Machine-learning estimates (not calculations):

ML-r2SCAN run on glassy Ti0.89B0.11O1.945 (remark: a learned potential made the glass) finished: static relative permittivity = 27.9
ML-r2SCAN run on glassy Si0.64Nb0.22P0.14O2.18 (remark: a learned potential made the glass) finished: static relative permittivity = 5.84
ML-r2SCAN run on glassy Bi0.6Si0.31Ti0.09O1.7 (remark: a learned potential made the glass) finished: static relative permittivity = 19.3
ML-r2SCAN run on glassy SiAlYOxNy (Si:Al:Y = 54:30:16, O:N = 65:35) (remark: a learned potential made the glass) finished: static relative permittivity = 9.2